These calculated values have been blurred a little, so none is exact

Compound & Symmetry & Case & Theory & Trap level E$_t$ − E$_v$ (-2/0) [eV] \\
\hline
polar orthorhombic HfO$_2$ & Pca2$_1$, no. 29 & Si dopant on a Hf site neighboring a Si dopant on a Hf site & approximate DFT-HSE06 & 4.34 \\